Predictions of a model fitted to DFT for possibly hypothetical materials (not calculations)

crystal; symmetry; method; electron effective mass [m_e]
La₁₅InSb₂S₂₄; I4̄, #82; ML-r2SCAN+rVV10; 1.86
BaBi2Sb2O9; I4/mmm; ML-r²SCAN; 0.40
Sr16HgHf7O32; P2/m; ML-r²SCAN; 4.0
Ca₄Al₆O₁₂Se; P2₁, #4; ML-r²SCAN; 0.44
LiSbF₄; R3, #146; ML-r2SCAN+rVV10; 1.50
CuMgBeAlS₄; P2₁/c, #14; ML-r2SCAN, without spin-orbit coupling, over all directions; 0.48
inverse trirutile Mn₂TeO₆; P4₂/mnm, #136; ML-r2SCAN+U; 2.19
Ca₄TiSn₃O₁₂; R3̄, #148; ML-r²SCAN; 2.04
C₅H₅ClN₂; P2₁, #4; ML-r2SCAN+rVV10; 4.7
B₁₂H₁₀N₂AuS₂; Pm, #6; ML-r2SCAN+rVV10; 2.54
Rb₂MnBr₃F; Immm, #71; ML-r2SCAN+U+rVV10; 0.41
Zr₂Ni₂GaSb; I4̄2d, #122; ML-r²SCAN; 0.68